Properties predicted by machine learning (not calculations).

Task: estimate the ML-r2SCAN with hybrid band edges result for the Ge0.9Fe0.1O1.95/4H-SiC interface (remark: a learned potential made the glass; this method failed a lab check).
Answer: electron barrier 0.07 eV

Task: estimate the ML-r2SCAN with hybrid band edges result for the Sm0.6Pr0.4O1.5/GaN interface (remark: a learned potential made the glass; this method failed a lab check; 4f levels left out).
Answer: electron barrier 1.31 eV

Task: estimate the ML-r2SCAN with hybrid band edges result for the Hf0.8In0.2O1.9/ML MoSe2 interface (remark: a learned potential made the glass; this method failed a lab check).
Answer: electron barrier 1.16 eV

Q: What does ML-r2SCAN with hybrid band edges, after melting in r2SCAN give for amorphous Tm0.6Ga0.4O1.5 on GaAs (remark: this method failed a lab check; 4f levels left out)?
A: The electron barrier is 1.27 eV.

Task: estimate the ML-r2SCAN with hybrid band edges result for the Y2O3/GaN interface (remark: a learned potential made the glass; this method failed a lab check).
Answer: electron barrier 1.30 eV

Task: estimate the ML-r2SCAN with hybrid band edges result for the In2Si2O7/ML WS2 interface (remark: a learned potential made the glass; this method failed a lab check).
Answer: electron barrier -0.13 eV

Q: What does ML-r2SCAN with hybrid band edges give for amorphous CdO on GaN (remark: a learned potential made the glass; this method failed a lab check)?
A: The electron barrier is -1.52 eV.

Task: estimate the ML-r2SCAN with hybrid band edges result for amorphous Sm0.6Al0.4O1.5 on Si (remark: a learned potential made the glass; this method failed a lab check; 4f levels left out).
Answer: electron barrier 1.80 eV

Task: estimate the ML-r2SCAN with hybrid band edges result for the Y0.6Si0.4O1.7/Si interface (remark: a learned potential made the glass; this method failed a lab check).
Answer: electron barrier 2.09 eV

Task: estimate the ML-r2SCAN with hybrid band edges result for the Ti0.9Ta0.1O2.05/ML WSe2 interface (remark: a learned potential made the glass; this method failed a lab check).
Answer: electron barrier -0.33 eV

Task: estimate the ML-r2SCAN with hybrid band edges result for amorphous B2O3 on InSb (remark: a learned potential made the glass; this method failed a lab check).
Answer: electron barrier 5.11 eV

Q: What does ML-r2SCAN with hybrid band edges give for the Sc0.6Mg0.4O1.3/GaN interface (remark: a learned potential made the glass; this method failed a lab check)?
A: The electron barrier is 1.60 eV.

Task: estimate the ML-r2SCAN with hybrid band edges result for amorphous Al0.7Pr0.3O1.5 on monolayer WSe2 (remark: a learned potential made the glass; this method failed a lab check; 4f levels left out).
Answer: electron barrier 2.11 eV

Q: What does ML-r2SCAN with hybrid band edges give for the P0.8Ti0.2O2.06N0.23/GaN interface (remark: a learned potential made the glass; this method failed a lab check)?
A: The electron barrier is 2.46 eV.

Task: estimate the ML-r2SCAN with hybrid band edges result for the Al0.7Nb0.3O1.8/GaAs interface (remark: a learned potential made the glass; this method failed a lab check).
Answer: electron barrier 1.36 eV

Q: What does ML-r2SCAN with hybrid band edges give for the Si0.9Sr0.1O1.9/4H-SiC interface (remark: a learned potential made the glass; this method failed a lab check)?
A: The electron barrier is 2.74 eV.

Task: estimate the ML-r2SCAN with hybrid band edges result for amorphous Ti0.9Mg0.1O1.9 on monolayer WS2 (remark: a learned potential made the glass; this method failed a lab check).
Answer: electron barrier 0.16 eV

Q: What does ML-r2SCAN with hybrid band edges give for amorphous Ge0.6La0.4O1.31N0.33 on Si (remark: a learned potential made the glass; this method failed a lab check)?
A: The electron barrier is 1.13 eV.

Q: What does ML-r2SCAN with hybrid band edges give for amorphous Ba2Lu2O5 on 4H-SiC (remark: a learned potential made the glass; this method failed a lab check)?
A: The electron barrier is -0.16 eV.

Q: What does ML-r2SCAN with hybrid band edges give for the Si0.7Mg0.3O1.7/Si interface (remark: a learned potential made the glass; this method failed a lab check)?
A: The electron barrier is 2.50 eV.

Task: estimate the ML-r2SCAN with hybrid band edges result for the Hf0.9Al0.1O1.95/Ge interface (remark: a learned potential made the glass; this method failed a lab check).
Answer: electron barrier 2.75 eV

Q: What does ML-r2SCAN with hybrid band edges give for the Ti0.9Sm0.1O1.19N0.51/Ge interface (remark: a learned potential made the glass; this method failed a lab check; 4f levels left out)?
A: The electron barrier is 0.82 eV.

Q: What does ML-r2SCAN with hybrid band edges give for the P2Si2O9/InGaSb2 interface (remark: a learned potential made the glass; this method failed a lab check)?
A: The electron barrier is 4.52 eV.

Task: estimate the ML-r2SCAN with hybrid band edges result for amorphous Hf0.7Ta0.3O2.15 on Ge (remark: a learned potential made the glass; this method failed a lab check).
Answer: electron barrier 2.29 eV

Task: estimate the ML-r2SCAN with hybrid band edges result for the Zr0.6Sc0.4O1.8/GaN interface (remark: a learned potential made the glass; this method failed a lab check).
Answer: electron barrier 1.47 eV

Task: estimate the ML-r2SCAN with hybrid band edges result for the Si0.8Ta0.2O1.28N0.55/Si interface (remark: a learned potential made the glass; this method failed a lab check).
Answer: electron barrier 1.48 eV

Q: What does ML-r2SCAN with hybrid band edges, after melting in r2SCAN give for the Y0.6Hf0.4O1.7/Ge interface (remark: this method failed a lab check)?
A: The electron barrier is 2.68 eV.

Task: estimate the ML-r2SCAN with hybrid band edges result for the Nd0.5Ta0.5O1.45P0.36/GaN interface (remark: a learned potential made the glass; this method failed a lab check; 4f levels left out).
Answer: electron barrier 1.31 eV

Task: estimate the ML-r2SCAN with hybrid band edges result for the Ba0.7Ti0.3O1.3/Si interface (remark: a learned potential made the glass; this method failed a lab check).
Answer: electron barrier 1.36 eV

Task: estimate the ML-r2SCAN with hybrid band edges result for amorphous Si0.7As0.3O2.15 on GaN (remark: a learned potential made the glass; this method failed a lab check).
Answer: electron barrier 2.84 eV

Q: What does ML-r2SCAN with hybrid band edges give for amorphous Pr0.8B0.2O1.5 on monolayer WSe2 (remark: a learned potential made the glass; this method failed a lab check; 4f levels left out)?
A: The electron barrier is 2.98 eV.

Task: estimate the ML-r2SCAN with hybrid band edges result for the Al0.9Hf0.1O1.13N0.28/GaN interface (remark: a learned potential made the glass; this method failed a lab check).
Answer: electron barrier 2.11 eV